Estimated by a model fitted to DFT

Hf5Ge3(10-10) deposited on Nb3Si2(110) by ML-r²SCAN+rVV10 -> interface separation energy 4.2 J/m²